Estimates from a network trained on simulations for known or invented materials:

compound, functional, remark, unrelaxed work of adhesion [J m-2]
TiZr3 gate electrode on a-HfO2, ML-r2SCAN, a learned potential made the glass, 3.9
"largely disordered AgRe gate electrode on a-Al2O3, interfacial oxygen 4.5 nm⁻²", ML-r2SCAN, a learned potential made the glass, 2.0